Within ML-HSE06, monoclinic K2Ba(PO4)F (space group P21/c) is found to have a predicted band gap of 6.53 eV.